Estimated by a model fitted to DFT

formula & method & work of separation (WoS) [J/m2] \\
\hline
protactinium nitride (111) (Fm-3m)/niobium-germanium(111) (Pm-3n) & surrogate r2SCAN+rVV10 & 3.56 \\